According to ML-r2SCAN+rVV10, monolayer WSi2N4 on TiC(100) has an unrelaxed separation energy per unit area of 0.40 J m⁻².
At the ML-r2SCAN+rVV10 level, monolayer MoSe2 on TiS2 shows an unrelaxed separation energy per unit area of 0.31 J m⁻².
At the ML-r2SCAN+rVV10 level, monolayer MoSSe (S side down) on Ru(0001) shows an unrelaxed separation energy per unit area of 1.68 J m⁻².
According to ML-r2SCAN+rVV10, the 1L-MoSi2N4/Td-MoTe2 interface has an unrelaxed separation energy per unit area of 0.27 J m⁻².
According to ML-r2SCAN+rVV10, the 1L-WSe2/Zn (0001) interface has an unrelaxed separation energy per unit area of 0.43 J m⁻².
According to ML-r2SCAN+rVV10, the 1L-PtTe2/Cr (100) interface has an unrelaxed separation energy per unit area of 3.01 J m⁻².
At the ML-r2SCAN+rVV10 level, the 1L-Sb2Te3/Mg (0001) interface shows an unrelaxed separation energy per unit area of 0.75 J m⁻².
At the ML-r2SCAN+rVV10 level, the 1L-α-In2Se3 (octahedral In down)/Hf (10-10) interface shows an unrelaxed separation energy per unit area of 6.14 J m⁻².
According to ML-r2SCAN+rVV10, the 1L-PtS2/RhTe2 interface has an unrelaxed separation energy per unit area of 0.34 J m⁻².
At the ML-r2SCAN+rVV10 level, the 1L-GaS/Tl (10-10) interface shows an unrelaxed separation energy per unit area of 0.29 J m⁻².
According to ML-r2SCAN+rVV10, the 1L-PtTe2/Pb (110) interface has an unrelaxed separation energy per unit area of 0.55 J m⁻².
According to ML-r2SCAN+rVV10, monolayer h-BN on As(01-12) has an unrelaxed separation energy per unit area of 0.29 J m⁻².